Machine-learning estimates, not calculations

At the ML-predicted r²SCAN+rVV10 level, YAg (110) [Pm-3m] on In (110) [I4/mmm] shows a work of separation of 1.93 J/m^2. According to ML-predicted r²SCAN+rVV10, Pm-3m YZn(100) on P4/mbm Hf3Ge2(100) has a work of separation of 3.28 J/m^2. At the ML-predicted r²SCAN+rVV10 level, K (100) [Im-3m] on LaGaO₃ (001) [Pnma] (remark: this method failed a lab check: work of separation) shows a work of separation of 0.54 J/m^2. At the ML-predicted r²SCAN+rVV10 level, Ta₂B (001) [I4/mcm] on Rh (100) [Fm-3m] shows a work of separation of 5.94 J/m^2. At the ML-predicted r²SCAN+rVV10 level, AlP (110) [F-43m] on KMgH₃ (110) [Pm-3m] shows a work of separation of 1.36 J/m^2. According to ML-predicted r²SCAN+rVV10, P4/mbm Mo3B2(100) on C2/c GdNbO4(110) (remark: this method failed a lab check: work of separation) has a work of separation of 1.76 J/m^2. According to ML-predicted r²SCAN+rVV10, CuBS₂ (101) [I-42d] on B₆O (01-12) [R-3m] has a work of separation of 1.82 J/m^2. According to ML-predicted r²SCAN+rVV10, Pt₅Se₄ (001) [P2₁/c] on RhSi (111) [P2₁3] has a work of separation of 1.99 J/m^2. According to ML-predicted r²SCAN+rVV10, Ag (110) [Fm-3m] on TaAs (101) [I4₁md] has a work of separation of 1.87 J/m^2. At the ML-predicted r²SCAN+rVV10 level, ScPt₃ (111) [Pm-3m] on LaBi (100) [Fm-3m] shows a work of separation of 2.14 J/m^2. At the ML-predicted r²SCAN+rVV10 level, CuS (0001) [P6₃/mmc] on ScAl₃ (111) [Pm-3m] shows a work of separation of 1.93 J/m^2. According to ML-predicted r²SCAN+rVV10, Ti (10-10) [P6₃/mmc] on TaN (10-10) [P-6m2] has a work of separation of 4.33 J/m^2.